Estimated by a model fitted to DFT

{"formula": "wurtzite GaN", "case": "first-neighbour pair formed by F at an interstitial site and the C_Ga substitutional defect", "xc": "ML-predicted HSE06", "remark": "shallow levels aren't counted", "transition level below conduction band (+2/+1) [eV]": 2.74}
{"formula": "argutite (GeO2)", "case": "nearest-neighbour configuration of W substituting for Ge and the Hf_Ge substitutional defect", "xc": "ML-estimated HSE06", "remark": "shallow levels aren't counted", "+1/0 transition level relative to the CBM (downward) [eV]": 0.5}
{"formula": "polar orthorhombic HfO2", "case": "Hf vacancy next to the Hf monovacancy", "xc": "ML-predicted HSE06", "remark": "shallow levels aren't counted", "energy of the 0/-1 transition below the conduction band bottom [eV]": 4.46}
{"formula": "4H-SiC", "sg": "P63mc", "case": "Ni on C's site next to P on Si's site", "xc": "ML-estimated HSE06", "remark": "shallow levels aren't counted", "distance of the +2/+1 level below the conduction band [eV]": 2.6}